Ni₂In₃/AlGaSb₂(001) / ML-r2SCAN with HSE06 band edges (remark: this method failed a lab check) / electron barrier 0.47 eV
WNi₄/Ge(001) / ML-r2SCAN with HSE06 band edges (remark: this method failed a lab check) / electron barrier 0.60 eV
AuIn₂/GaSb(110) / ML-r2SCAN with HSE06 band edges (remark: this method failed a lab check) / electron barrier 0.46 eV
ReO₃/CdS(0001) / ML-r2SCAN with HSE06 band edges (remark: this method failed a lab check) / electron barrier 0.69 eV
ZrN on c-BN(110) / ML-r2SCAN with HSE06 band edges (remark: this method failed a lab check) / electron barrier 2.78 eV
Au₃In/GaN(0001̄) / ML-r2SCAN with HSE06 band edges (remark: this method failed a lab check) / electron barrier 1.98 eV
NiSb on Ge(111) / ML-r2SCAN with HSE06 band edges (remark: this method failed a lab check) / electron barrier 0.64 eV
TaRu/Si(110) / ML-r2SCAN with HSE06 band edges (remark: this method failed a lab check) / electron barrier 0.56 eV
ScRe2 on β-Ga2O3(-201) / ML-r2SCAN with HSE06 band edges (remark: this method failed a lab check) / electron barrier -0.19 eV
ErSi on AlP(001) / ML-r2SCAN with HSE06 band edges (remark: this method failed a lab check; 4f levels left out) / electron barrier 0.38 eV
NiAl/SiGe(001) / ML-r2SCAN with HSE06 band edges (remark: this method failed a lab check) / electron barrier 0.64 eV
TiPt8 on H-terminated diamond(001) / ML-r2SCAN with HSE06 band edges (remark: this method failed a lab check) / electron barrier 4.90 eV
NbCr2 on diamond(001) / ML-r2SCAN with HSE06 band edges (remark: this method failed a lab check) / electron barrier 3.91 eV
Hf3Si2 on AlGaN2(000-1) / ML-r2SCAN with HSE06 band edges (remark: this method failed a lab check) / electron barrier 1.66 eV
RhSn2 on CdTe(110) / ML-r2SCAN with HSE06 band edges (remark: this method failed a lab check) / electron barrier 0.28 eV
Pt5Ga3 on c-BN(110) / ML-r2SCAN with HSE06 band edges (remark: this method failed a lab check) / electron barrier 2.72 eV